Estimated by a model fitted to DFT

Compound & Space group & Case & Method & Remark & Result \\
\hline
hafnon, HfSiO4 & - & interstitial nitrogen beside zirconium replacing a hafnium atom & estimated HSE06 & shallow levels aren't counted & E_C − ε(-2/-3) 0.45 eV \\
HfZrO4 & Pc & La on Zr's site next to a vacancy of Hf, an ordered alloy & surrogate HSE06 & shallow levels aren't counted & +1/0 transition level relative to the CBM (downward) 4.79 eV \\
baddeleyite-type HfO2 & - & B on Hf's site next to Nb on Hf's site & ML-estimated HSE06 & shallow levels aren't counted & ε(-1/-2) measured down from the conduction band edge 1.04 eV \\
cubic BN & - & N on the B sublattice as a nearest neighbour of P occupying one N site & surrogate HSE06 & shallow levels aren't counted & ε(0/-1) measured down from the conduction band edge 1.11 eV \\